Estimated by a model fitted to DFT

1. polar orthorhombic HfO2, first-neighbour pair formed by the Li interstitial and a single Ta atom replacing Hf: surrogate HSE06 binding energy (positive if they attract) (Fermi level at the host's own trapped hole's level) 0.01 eV
2. β-Ga2O3 in C2/m, complex of Na at a Ga site and a Cu_i interstitial: surrogate HSE06 charge-conserving binding energy for Na_Ga(-2) + Cu_i(+2) → Na_Ga–Cu_i(0) 2.14 eV